ML-r2SCAN with HSE06 band edges gives Zr₃Co on top of 3C-SiC(001) (remark: this method failed a lab check) a Schottky barrier height for electrons of 0.32 eV.
ML-r2SCAN with HSE06 band edges predicts that TiPt₈ on top of BP(001) (remark: this method failed a lab check) has a Schottky barrier height for electrons of 1.26 eV.
ML-r2SCAN with HSE06 band edges predicts that MoIr₃ on top of AlGaN₂(0001) (remark: this method failed a lab check) has a Schottky barrier height for electrons of 2.49 eV.
ML-r2SCAN with HSE06 band edges predicts that ScPd on top of GaSb(001) (remark: this method failed a lab check) has a Schottky barrier height for electrons of 0.18 eV.
ML-r2SCAN with HSE06 band edges gives PdGa on top of SiGe(001) (remark: this method failed a lab check) a Schottky barrier height for electrons of 0.78 eV.
ML-r2SCAN with HSE06 band edges gives ScZn on Si(110), with segregated O (remark: this method failed a lab check) a Schottky barrier height for electrons of 0.27 eV.
ML-r2SCAN with HSE06 band edges predicts that Y₅Si₃ on top of H-terminated diamond(111) (remark: this method failed a lab check) has a Schottky barrier height for electrons of 3.64 eV.
ML-r2SCAN with HSE06 band edges gives Sc5Sn3 on β-Ga2O3(-201) (remark: this method failed a lab check) a Schottky barrier height for electrons of -0.25 eV.
ML-r2SCAN with HSE06 band edges gives PtIn₂ on top of O-terminated diamond(110) (remark: this method failed a lab check) a Schottky barrier height for electrons of 3.64 eV.
ML-r2SCAN with HSE06 band edges predicts that Ta₃Sn on top of Ga₂AsP(001) (remark: this method failed a lab check) has a Schottky barrier height for electrons of 1.04 eV.
ML-r2SCAN with HSE06 band edges predicts that Ru₂B₃ on top of α-Ga₂O₃(11-20) (remark: this method failed a lab check) has a Schottky barrier height for electrons of 0.47 eV.
ML-r2SCAN with HSE06 band edges gives ZrAl3 on O-terminated diamond(110) (remark: this method failed a lab check) a Schottky barrier height for electrons of 3.02 eV.
ML-r2SCAN with HSE06 band edges predicts that ErS on diamond(001) (remark: this method failed a lab check; 4f levels left out) has a Schottky barrier height for electrons of 4.58 eV.
ML-r2SCAN with HSE06 band edges gives ScZn₁₂ on top of InAs(001) (remark: this method failed a lab check) a Schottky barrier height for electrons of -0.50 eV.
ML-r2SCAN with HSE06 band edges gives ScPd on top of InGaAs₂(110) (remark: this method failed a lab check) a Schottky barrier height for electrons of -0.23 eV.
ML-r2SCAN with HSE06 band edges gives Ir2Si on InGaAs2(001) (remark: this method failed a lab check) a Schottky barrier height for electrons of 0.01 eV.
ML-r2SCAN with HSE06 band edges gives ErH₂ on top of AlGaSb₂(001) (remark: this method failed a lab check; 4f levels left out) a Schottky barrier height for electrons of 0.24 eV.
ML-r2SCAN with HSE06 band edges gives IrTe₂ on top of SiGe(001) (remark: this method failed a lab check) a Schottky barrier height for electrons of 0.76 eV.
ML-r2SCAN with HSE06 band edges gives Hf₂Ni on top of CdZnTe₂(001) (remark: this method failed a lab check) a Schottky barrier height for electrons of 0.72 eV.
ML-r2SCAN with HSE06 band edges predicts that PdZn on top of diamond(110) (remark: this method failed a lab check) has a Schottky barrier height for electrons of 4.08 eV.
ML-r2SCAN with HSE06 band edges predicts that Rh₃Se₈ on top of Si(110) (remark: this method failed a lab check) has a Schottky barrier height for electrons of 0.37 eV.
ML-r2SCAN with HSE06 band edges predicts that LaS on top of AlN(10-10) (remark: this method failed a lab check) has a Schottky barrier height for electrons of 2.06 eV.
ML-r2SCAN with HSE06 band edges gives ZrZn₂ on top of H-terminated diamond(001) (remark: this method failed a lab check) a Schottky barrier height for electrons of 4.86 eV.
ML-r2SCAN with HSE06 band edges gives RhO2 on Si(111) (remark: this method failed a lab check) a Schottky barrier height for electrons of 0.54 eV.
ML-r2SCAN with HSE06 band edges predicts that VAu₂ on top of 4H-SiC(0001) (remark: this method failed a lab check) has a Schottky barrier height for electrons of 1.65 eV.
ML-r2SCAN with HSE06 band edges predicts that ScNi₂ on top of H-terminated diamond(001) (remark: this method failed a lab check) has a Schottky barrier height for electrons of 3.80 eV.
ML-r2SCAN with HSE06 band edges gives NiZn on ZnSe(001) (remark: this method failed a lab check) a Schottky barrier height for electrons of 1.03 eV.
ML-r2SCAN with HSE06 band edges gives Ti on top of 6H-SiC(0001) (remark: this method failed a lab check) a Schottky barrier height for electrons of 0.94 eV.
ML-r2SCAN with HSE06 band edges predicts that MoB on top of 4H-SiC(0001) (remark: this method failed a lab check) has a Schottky barrier height for electrons of 1.26 eV.
ML-r2SCAN with HSE06 band edges gives PdSn₄ on top of ZnSe(001) (remark: this method failed a lab check) a Schottky barrier height for electrons of 0.98 eV.
ML-r2SCAN with HSE06 band edges gives CoSi on CdSe(10-10) (remark: this method failed a lab check) a Schottky barrier height for electrons of -0.02 eV.
ML-r2SCAN with HSE06 band edges gives Hf₃Ge₂ on top of AlGaN₂(10-10) (remark: this method failed a lab check) a Schottky barrier height for electrons of 1.42 eV.